Machine-learning estimates for real and hypothetical materials

crystal	space group	functional	ΔH$_f$ [eV per atom]
PtSi$_2$As$_4$	R$\bar{3}$	ML-r²SCAN+rVV10	-0.2